Estimates from a network trained on simulations for materials that may not exist.

crystal; symmetry; system; theory; remark; formation energy in the +1 charge state with the Fermi level at the valence band maximum [eV]
Rh₂ZnSiRb₄; Pmn2₁; Zn_Rh defect, under the most favorable growth conditions for the defect; ML-r²SCAN with HSE06 band edges; further charges may be stable; 0.2
Li₂CN₂; I4/mmm; vanadium substituting for Li, under the most favorable growth conditions for the defect; ML-r²SCAN with HSE06 band edges; further charges may be stable; 1.1
AlSe; R3m; As on Se's site, in the growth that favours it most; ML-r²SCAN+rVV10 with HSE06 band edges; further charges may be stable; 1.7
GaSe; P63/mmc; Br on Se's site, in the growth that favours it most; ML-r²SCAN+rVV10 with HSE06 band edges; further charges may be stable; 0.2